Surrogate-model predictions

ML-HSE06 gives a nearest-neighbor Mo_Hf–Mo_Hf pair in ferroelectric orthorhombic HfO2 (remark: shallow levels aren't counted) a (4-/5-) transition level above the valence band of 5.56 eV.
ML-estimated HSE06 predicts that a nearest-neighbor W_Ga–Na_Ga pair in monoclinic Ga2O3 (remark: shallow levels aren't counted) has a (2+/+) double donor level above the valence band of 0.44 eV.